Learned estimates of DFT results for materials that may not exist.

With ML-DD-RSH-CAM, we obtain for Ni on Mg's site in MgZrGa4SiO11 (P1) (remark: further charges may be stable) a (0/−1) thermodynamic transition level above the valence band edge of 6.11 eV.
With ML-r2SCAN+rVV10 with HSE06 band edges, we obtain for Y vacancy in YBiS3 (Pnma) (remark: further charges may be stable) a (0/−1) thermodynamic transition level above the valence band edge of 0.73 eV.
Calculations on N on O's site in TlCd(AsO2)3 (R3) with ML-r2SCAN with HSE06 band edges (remark: further charges may be stable) yield a (0/−1) thermodynamic transition level above the valence band edge of 1.21 eV.
With ML-DD-RSH-CAM, we obtain for a Cr vacancy defect in ZnCr2ZrSe6 (Pmma) (remark: further charges may be stable) a (0/−1) thermodynamic transition level above the valence band edge of 0.38 eV.
Calculations on Cd on the C site in C4H6CdO6 (I-4) with ML-r2SCAN with HSE06 band edges (remark: further charges may be stable) yield a (0/−1) thermodynamic transition level above the valence band edge of 3.41 eV.
Calculations on a Cl substitutional on O in GeSi2O6 (C2/c) with ML-r2SCAN with HSE06 band edges (remark: further charges may be stable) yield a (0/−1) thermodynamic transition level above the valence band edge of 4.49 eV.
With ML-hybrid DFT (HSE06), we obtain for Si on N's site in C4H6AgN3 (I-42d) (remark: further charges may be stable) a (0/−1) thermodynamic transition level above the valence band edge of 1.93 eV.
With ML-DFT (r2SCAN), we obtain for a N substitutional on O in SnO2 (P4_2/mnm) (remark: further charges may be stable) a (0/−1) thermodynamic transition level above the valence band edge of 2.49 eV.
Calculations on a Rb vacancy defect in Rb3VO3Se (P2_1/c) with ML-r2SCAN with HSE06 band edges (remark: further charges may be stable) yield a (0/−1) thermodynamic transition level above the valence band edge of 1.03 eV.
With ML-r2SCAN with HSE06 band edges, we obtain for N on O's site in YInO3 (P63cm) (remark: further charges may be stable) a (0/−1) thermodynamic transition level above the valence band edge of 1.96 eV.
With ML-r2SCAN with HSE06 band edges, we obtain for a Ti substitutional on vanadium in VAsS3O14 (Pm) (remark: further charges may be stable) a (0/−1) thermodynamic transition level above the valence band edge of 1.49 eV.
Calculations on a F substitutional on Te in Cu2HfTe3 (C2/m) with ML-r2SCAN with HSE06 band edges (remark: further charges may be stable) yield a (0/−1) thermodynamic transition level above the valence band edge of 0.61 eV.